Q: What does ML-r²SCAN give for LiLa16Pt7Au16 in P4/mcc?
A: The estimated E_gap is 0.00 eV.

Q: What does ML-r²SCAN give for orthorhombic Ba3Th3Ge13 in Cmcm, No. 63?
A: The estimated E_gap is 0.00 eV.

Task: estimate the ML-r²SCAN result for Zr2RuMg in Fm-3m.
Answer: estimated E_gap 0.00 eV

Task: estimate the ML-r²SCAN result for monoclinic FeGa2Ge in Pm, No. 6.
Answer: estimated E_gap 0.00 eV

Task: estimate the ML-r2SCAN+rVV10 result for Bi5PSe4 in I4/m.
Answer: estimated E_gap 0.00 eV

Q: What does ML-r²SCAN give for tetragonal NaRbAl2Si2 in P4mm, No. 99?
A: The estimated E_gap is 0.00 eV.

Task: estimate the ML-r²SCAN result for orthorhombic Rh2WO3 in Cmcm, No. 63.
Answer: estimated E_gap 0.00 eV

Task: estimate the ML-r²SCAN result for LaNi9Si3 in C2/m.
Answer: estimated E_gap 0.00 eV